Estimated by a model fitted to DFT

crystal, functional, remark, result
tetragonal Ti5Si4(100)/γ-Ca2GeO4(101) stack, ML-predicted r2SCAN+rVV10, this method failed a lab check: work of separation, separation work 1.83 J m⁻²
cubic TaC(100)/tetragonal ZnP2(001) stack, ML-predicted r2SCAN+rVV10, this method failed a lab check: work of separation, separation work 0.92 J m⁻²
cubic V3Sb(110)/body-centered cubic Nb(110) stack, ML-predicted r2SCAN+rVV10, -, separation work 4.66 J m⁻²
cubic Ca3SnO(100)/cubic ErAuSn(110) stack, ML-predicted r2SCAN+rVV10, -, separation work 1.31 J m⁻²
tetragonal NbTe4(111)/orthorhombic BaCu2S2(001) stack, ML-predicted r2SCAN+rVV10, this method failed a lab check: work of separation, separation work 0.89 J m⁻²
rhombohedral KNdTe2(10-14)/cubic SiC2N4(100) stack, ML-predicted r2SCAN+rVV10, -, separation work 0.66 J m⁻²
Cu3Au-type NbIr3(100)/face-centered cubic Rh(110) stack, ML-predicted r2SCAN+rVV10, -, separation work 5.39 J m⁻²
Cmce Ga(100) on R-3m Sb(01-15), ML-predicted r2SCAN+rVV10, -, separation work 0.7 J m⁻²
Fe(110) deposited on Cu2O(111), ML-predicted r2SCAN+rVV10, this method failed a lab check: a work of adhesion's change between two substrates, ideal work of separation (W_sep) 2.68 J m⁻²
C15 PrPt2(100)/orthorhombic perovskite NaMgF3(010) stack, ML-predicted r2SCAN+rVV10, this method failed a lab check: work of separation, separation work 0.95 J m⁻²
cotunnite-type BaH2(001)/monoclinic Gd3BiO3(001) stack, ML-predicted r2SCAN+rVV10, -, separation work 1.51 J m⁻²
Pm-3m ZrRh3(111) on P63/mmc TaS2(0001), ML-predicted r2SCAN+rVV10, -, separation work 2.66 J m⁻²
pyrochlore Gd2Ti2O7(100)/tetragonal Ba2OTe(001) stack, ML-predicted r2SCAN+rVV10, -, separation work 0.67 J m⁻²
cubic Fe(111)/hexagonal WS2(0001) stack, ML-predicted r2SCAN+rVV10, this method failed a lab check: work of separation, separation work 0.99 J m⁻²
face-centered cubic Al(110)/β-DyH2(111) stack, ML-predicted r2SCAN+rVV10, -, separation work 1.4 J m⁻²
hexagonal NiAs(10-10)/vacancy-ordered double perovskite Cs2ZrCl6(100) stack, ML-predicted r2SCAN+rVV10, this method failed a lab check: work of separation, separation work 0.17 J m⁻²
Fm-3m Yb(111) on Pnma ScAlO3(110), ML-predicted r2SCAN+rVV10, this method failed a lab check: work of separation, separation work 1.48 J m⁻²
rhombohedral Ca2Pt3O8(0001)/trigonal SnS2(0001) stack, ML-predicted r2SCAN+rVV10, -, separation work 0.47 J m⁻²
cubic YIr2(100)/3C-Ag(111) stack, ML-predicted r2SCAN+rVV10, -, separation work 2.55 J m⁻²
Fm-3m DyH2(111) on Pm-3m TaIr3(111), ML-predicted r2SCAN+rVV10, -, separation work 3.12 J m⁻²
Cr(110) deposited on V2C(110), ML-predicted r2SCAN+rVV10, "this method has passed no lab check, and failed one on pairs that react", ideal work of separation (W_sep) 3.95 J m⁻²
cubic CdTe(110)/tetragonal SnO(001) stack, ML-predicted r2SCAN+rVV10, -, separation work 0.21 J m⁻²
Na(110) deposited on Li2SiO3(100), ML-predicted r2SCAN+rVV10, this method failed a lab check: a work of adhesion's change between two substrates, ideal work of separation (W_sep) 0.35 J m⁻²
Y(0001) on ZnTiO3(0001) (ilmenite structure), ML-predicted r2SCAN+rVV10, this method failed a lab check: a work of adhesion's change between two substrates, ideal work of separation (W_sep) 2.78 J m⁻²
trigonal PtSe2(0001)/zircon-type CaCrO4(100) stack, ML-predicted r2SCAN+rVV10, this method failed a lab check: work of separation, separation work 0.37 J m⁻²
tetragonal K2PtCl4(001)/tetragonal CaMoO4(101) stack, ML-predicted r2SCAN+rVV10, -, separation work 0.48 J m⁻²
anti-ThCr2Si2-type Gd2BiO2(001)/face-centered cubic Ac(110) stack, ML-predicted r2SCAN+rVV10, -, separation work 2.57 J m⁻²
tetragonal CuInSe2(110)/orthorhombic LaScO3(100) stack, ML-predicted r2SCAN+rVV10, -, separation work 1.08 J m⁻²
cubic Ir(111)/orthorhombic Si2N2O(100) stack, ML-predicted r2SCAN+rVV10, this method failed a lab check: work of separation, separation work 2.61 J m⁻²
tetragonal Nb5Se4(100)/CsCl-type YAg(110) stack, ML-predicted r2SCAN+rVV10, -, separation work 1.23 J m⁻²
hexagonal Be(10-11)/orthorhombic CoB(210) stack, ML-predicted r2SCAN+rVV10, -, separation work 4.1 J m⁻²
tetragonal TiAl(101)/tetragonal Ta5Si3(110) stack, ML-predicted r2SCAN+rVV10, -, separation work 3.92 J m⁻²